Machine-learning estimates, not calculations

Within estimated r2SCAN+rVV10, Pm-3m ScAl3(100) on Fm-3m Ag(100) is found to have an ideal work of separation of 2.62 J/m2.

LaPt2(111) on top of orthorhombic perovskite barium titanate (100) was studied in estimated r2SCAN+rVV10 (remark: this method failed a lab check: work of separation), where its ideal work of separation equals 2.54 J/m2.

lithium hydride (100) on top of thallium chloride (110) was studied in estimated r2SCAN+rVV10, where its ideal work of separation equals 0.34 J/m2.

Within estimated r2SCAN+rVV10, Pm-3n V3Ge(111) on Pm-3n Mo3Ge(111) is found to have an ideal work of separation of 5.16 J/m2.

Within estimated r2SCAN+rVV10, P6/mmm ScB2(10-11) on Pnma IrSi(101) is found to have an ideal work of separation of 3.23 J/m2.

Fm-3m GeTe(110) on Ama2 Sr2GeSe4(100) was studied in estimated r2SCAN+rVV10, where its ideal work of separation equals 0.5 J/m2.

diiridium phosphide (111) on top of dimolybdenum carbide (111) was studied in estimated r2SCAN+rVV10, where its ideal work of separation equals 4.16 J/m2.

Within estimated r2SCAN+rVV10, Ti3InN(100) on top of aluminum arsenide (110) (remark: this method failed a lab check: work of separation) is found to have an ideal work of separation of 1.99 J/m2.